Learned estimates of DFT results for possibly hypothetical materials (not first-principles results)

formula	method	remark	estimated Tauc gap [eV]
amorphous Ge49Se34Te17	ML-r2SCAN with HSE06's shift	a learned potential made the glass; this method failed a lab check	0.62
amorphous B2O3/Ta2O5-doped SiO2 (10.2 mol% B2O3 and 2.8 mol% Ta2O5)	ML-r2SCAN with HSE06's shift	a learned potential made the glass; this method failed a lab check	6.45
a-Sb54Se23Te23	ML-r2SCAN with HSE06's shift	a learned potential made the glass; this method failed a lab check	0.55
a-Al2O3-Ta2O5-Sc2O3-ZrO2 (molar ratio 68.2:12.1:6.5:13.1)	ML-r2SCAN with HSE06's shift	a learned potential made the glass; this method failed a lab check	5.22
a-K0.59Al0.41O0.39N0.35	ML-r2SCAN with HSE06's shift	a learned potential made the glass; this method failed a lab check	2.73
a-Sb62Se26Ge7Te5	ML-r2SCAN with HSE06's shift	a learned potential made the glass; this method failed a lab check	0.35
amorphous Si40Sr39Al21 oxide	ML-r2SCAN with HSE06's shift	a learned potential made the glass; this method failed a lab check	5.93
a-B0.62Ca0.21Si0.17O0.85N0.42	ML-r2SCAN with HSE06's shift	a learned potential made the glass; this method failed a lab check	5.24
a-Ge41Se28Te22S9	ML-r2SCAN with HSE06's shift	a learned potential made the glass; this method failed a lab check	0.81
a-Te58Se27Ge15	ML-r2SCAN with HSE06's shift	a learned potential made the glass; this method failed a lab check	0.79
amorphous Ni61Ti31Ba8 oxide	ML-r2SCAN with HSE06's shift	a learned potential made the glass; this method failed a lab check	4.06
a-La0.66Te0.34O1.3N0.25	ML-r2SCAN with HSE06's shift	a learned potential made the glass; this method failed a lab check	3.24